ML-r²SCAN gives a dilute Zr solute in Ru (P63/mmc) a solution energy referenced to the solute's elemental chemical potential of -0.3 eV.
ML-r²SCAN+rVV10 gives Al(001) on Ni2Si(210) (Co2Si structure) (remark: this method failed a lab check) a separation work of 3.1 J m⁻².
ML-r²SCAN+rVV10 with HSE06 band edges predicts that Hf(0001) on LiGaO2(010) (β-NaFeO2 structure) has an n-type Schottky barrier of 0.7 eV.
an ML model of a dielectric-dependent hybrid + SOC predicts that the NaTaO3/BaTiO3 heterojunction on a (001) La0.5Y0.5Al0.25Lu0.75O3 substrate (remark: this method failed a lab check) has a band offset CBM(BaTiO3) − CBM(NaTaO3) of -0.5 eV.